ML estimates

[ML-DFT-r2SCAN] a-Zr₂₆.₇Al₅.₃Hf₃.₆O₅₆N₈.₄ (remark: a learned potential made the glass): static relative permittivity = 22.9
[ML-DFT-r2SCAN] a-Hf-Nb-O (cation ratio Hf:Nb = 69:31) (remark: a learned potential made the glass): static relative permittivity = 20.3
[ML-DFT-r2SCAN] a-Sn-Ga-Zn-In-O (cation ratio Sn:Ga:Zn:In = 73:12:8:7) (remark: a learned potential made the glass): static relative permittivity = 14.5
[ML-DFT-r2SCAN] amorphous Si69Bi22Se9 oxide (remark: a learned potential made the glass): static relative permittivity = 7.04
[ML-DFT-r2SCAN] amorphous As39Ge11S23Te27 (remark: a learned potential made the glass): static relative permittivity = 14.7
[ML-DFT-r2SCAN] a-(Ti₀.₆₆Zr₀.₁₈Si₀.₁₆)O₂ (remark: a learned potential made the glass): static relative permittivity = 21.6
[ML-DFT-r2SCAN] amorphous Si53Co35Mg12 oxide (remark: a learned potential made the glass): static relative permittivity = 6.72
[ML-DFT-r2SCAN] a-Si-Bi-La-Zr-O (cation ratio Si:Bi:La:Zr = 34:25:24:17) (remark: a learned potential made the glass): static relative permittivity = 17.0
[ML-DFT-r2SCAN] amorphous Nb63Ga16Te21 (remark: a learned potential made the glass): static relative permittivity = 18.8
[ML-DFT-r2SCAN] amorphous Co76Hf24 oxide (remark: a learned potential made the glass): static relative permittivity = 15.5
[ML-DFT-r2SCAN] a-Si-Na-Mg-O (cation ratio Si:Na:Mg = 70:22:8) (remark: a learned potential made the glass): static relative permittivity = 5.26
[ML-DFT-r2SCAN] a-In-Zn-Ta-Ba-O (cation ratio In:Zn:Ta:Ba = 42:28:16:14) (remark: a learned potential made the glass): static relative permittivity = 16.3
[ML-DFT-r2SCAN] a-Al₂₄.₈Si₁₃.₃O₅₈.₂N₃.₇ (remark: a learned potential made the glass): static relative permittivity = 7.03
[ML-DFT-r2SCAN] a-Ba-Zr-Al-Nb-O (cation ratio Ba:Zr:Al:Nb = 35:31:17:17) (remark: a learned potential made the glass): static relative permittivity = 15.6
[ML-DFT-r2SCAN] a-Sn-Ge-As (28 at.% Ge and 26 at.% As, balance Sn) (remark: a learned potential made the glass): static relative permittivity = 28.0
[ML-DFT-r2SCAN] amorphous In48Hf32S20 oxide (remark: a learned potential made the glass): static relative permittivity = 14.0
[ML-DFT-r2SCAN] amorphous Hf40Si32Bi28 oxide (remark: a learned potential made the glass): static relative permittivity = 14.6
[ML-DFT-r2SCAN] amorphous Pb56La27Mo17 oxide (remark: a learned potential made the glass): static relative permittivity = 19.6
[ML-DFT-r2SCAN] amorphous B58Si42 oxynitride with 34% N (remark: a learned potential made the glass): static relative permittivity = 4.37
[ML-DFT-r2SCAN] a-N-Si-H-Hf (31 at.% Si, 18 at.% H and 14 at.% Hf, balance N, 2.019 g/cm3) (remark: a learned potential made the glass): static relative permittivity = 8.7
[ML-DFT-r2SCAN] amorphous Zn51Cu35Ga14 oxide (remark: a learned potential made the glass): static relative permittivity = 12.7
[ML-DFT-r2SCAN] a-Y-Hf-O (cation ratio Y:Hf = 66:34) (remark: a learned potential made the glass): static relative permittivity = 19.0
[ML-DFT-r2SCAN] a-Hf₂₈Ga₈.₄O₅₄.₁N₉.₆ (remark: a learned potential made the glass): static relative permittivity = 19.1
[ML-DFT-r2SCAN] amorphous Sn63Zn24Ga13 oxide (remark: a learned potential made the glass): static relative permittivity = 14.3
[ML-DFT-r2SCAN] a-S-Zn (23 at.% Zn, balance S) (remark: a learned potential made the glass): static relative permittivity = 7.6
[ML-DFT-r2SCAN] a-Ta-Nb-La-O (cation ratio Ta:Nb:La = 58:33:9) (remark: a learned potential made the glass): static relative permittivity = 20.5
[ML-DFT-r2SCAN] a-Si-O (5 at.% O, balance Si, 2.232 g/cm3) (remark: a learned potential made the glass): static relative permittivity = 15.3
[ML-DFT-r2SCAN] amorphous Cu oxynitride with 11% N (remark: a learned potential made the glass): static relative permittivity = 14.0
[ML-DFT-r2SCAN] a-Zn-W-Ge-O (cation ratio Zn:W:Ge = 60:20:20) (remark: a learned potential made the glass): static relative permittivity = 11.6
[ML-DFT-r2SCAN] a-Ta-Al-Zr-O (cation ratio Ta:Al:Zr = 72:23:5) (remark: a learned potential made the glass): static relative permittivity = 15.3
[ML-DFT-r2SCAN] a-Ta-Si-Se (33 at.% Si and 29 at.% Se, balance Ta) (remark: a learned potential made the glass): static relative permittivity = 17.1
[ML-DFT-r2SCAN] amorphous In34Sn32Zn28Ge6 oxide (remark: a learned potential made the glass): static relative permittivity = 14.9